Surrogate-model predictions

{"compound": "NaI(100) covered by InAs(100)", "method": "estimated r2SCAN+rVV10", "work of separation [J/m²]": 0.44}
{"compound": "ZnF2(110) covered by CuPd(110)", "method": "estimated r2SCAN+rVV10", "remark": "this method failed a lab check: a work of adhesion's change between two substrates", "work of separation [J/m²]": 0.75}
{"compound": "Fm-3m Ir2P(111) on Pm-3m SrTl(100)", "method": "estimated r2SCAN+rVV10", "work of separation [J/m²]": 2.52}
{"compound": "LaGaO3(100) covered by KMgH3(110)", "method": "estimated r2SCAN+rVV10", "work of separation [J/m²]": 2.23}
{"compound": "LiH(100) covered by KMgH3(100)", "method": "estimated r2SCAN+rVV10", "work of separation [J/m²]": 0.24}
{"compound": "I4/mcm W2B(001) on I-4 Cu2ZnSnS4(100)", "method": "estimated r2SCAN+rVV10", "remark": "this method failed a lab check: work of separation", "work of separation [J/m²]": 3.38}
{"compound": "VTc(110) covered by Bi2Ir2O7(110)", "method": "estimated r2SCAN+rVV10", "work of separation [J/m²]": 3.66}
{"compound": "Cr2AlC(0001) covered by Ru(10-11)", "method": "estimated r2SCAN+rVV10", "work of separation [J/m²]": 6.25}